Output of a DFT surrogate (not simulated directly)

Calculations on the $\mathrm{N_{O}}$ defect in Sn$_2$PdMgO$_6$ in Cmmm with ML-r²SCAN with HSE06 band edges (remark: further charges may be stable) yield a transition level above valence band (+1/0) of 0.06 eV.